Machine-learning estimates, not calculations

| crystal | system | functional | remark | 0/-2 ionization level above the VBM [eV] |
|---|---|---|---|---|
| α-Al2O3 | nearest-neighbor pair of a F atom at an interstitial site and substitutional I on the O sublattice | ML-predicted HSE06 | shallow levels aren't counted | 7.68 |